Predictions of a model fitted to DFT for known or invented materials.

1. TiOCl homobilayer: ML-r²SCAN+rVV10 (remark: this method failed a lab check) work of separation 0.22 J/m²
2. Sr4AsS2 in C2, No. 5: ML-r²SCAN+rVV10 estimated band gap 0.0 eV
3. Pt4SeS3 in P-4m2, No. 115, Se–Pt antisite pair, charge: 0: ML-r²SCAN energy to exchange two nearby atoms 3.2 eV
4. GeNb2O7 in Cm, No. 8: ML-r²SCAN mean lattice thermal conductivity with one isotope of each element at 300 K by the Boltzmann equation in r2SCAN 5 W/(m K)
5. ScKF4 in Cmcm, No. 63: ML-r²SCAN mean electron mass 3 m_e
6. V2S homobilayer: ML-r²SCAN+rVV10 (remark: this method failed a lab check) work of separation 0.52 J/m²
7. Ti24Zn11CdO60 in Imm2, No. 44: ML-HSE estimated band gap 4.4 eV
8. Hf (0001)–Hf-ended SrHfO3 (010) interface: ML-r²SCAN+rVV10 with HSE06 band edges electron barrier 1.5 eV